Crystal	Symmetry	Method	Remark	Result
tetragonal H₆CrRh	I4/mmm	ML-r2SCAN	-	bulk modulus K 77 GPa
Zr3Al6CoMoPt6	P4/mmm	ML-r2SCAN	-	predicted band-gap energy 0.00 eV
a-HfO₂ with a crystalline Al₃RuN₄ overlayer	-	ML-r2SCAN	a learned potential made the glass	work of separation with slabs frozen at the interface geometry 2.71 J/m^2
cubic PtGeSi	F-43m	ML-r2SCAN	-	free-carrier plasma frequency 6.04 eV